Estimates, from a fitted model

Columns: ML-estimated thermal conductivity κ [W/(m K)]; ML-estimated Debye θ [K]; ML-estimated bulk modulus [GPa]; ML-estimated linear coefficient of thermal expansion [ppm/K]
BaCoWO 2.81 230 89 9.7
Mn5In2Sb6 8.1 230 42.9 15.4
Cs3Sr2Br3Cl4 0.77 160 19.5 33.2
Sr8HAu3O13 1.84 330 94 13.0
ordered Na0.5K0.5Br 1.95 190 17.4 39.6
HfNiSn0.4Si0.6 (F-43m) 6.9 390 150 9.4
HfIrIn (F-43m) 9.4 230 167 8.9
RbSc2PdF9 2.04 340 55 11.8
Ca2.88Fe0.09Mn0.0294Co0.0006Al2Si3O12 6.8 810 168 6.6
Nb6AlTe5Se9 1.38 210 56 11.6
Na3LiGa3BiO8 1.93 360 69 12.9
SeFeSb 5.9 410 101 10.9
CrV3Se6 (P6322) 2.04 290 75 12.2
EuAgPSe4 0.81 170 33.2 14.2
LuCrO2 8.4 380 148 9.2
Zr3TlS3 6.7 280 89 10.6